Approximate values from a learned model for possibly hypothetical materials (not simulated directly):

crystal; theory; remark; work of separation [J/m²]
R-3m LiPb(11-20) on Pm-3m Cu3Au(110), fit 2; ML-r²SCAN+rVV10; this method failed a lab check; 2.0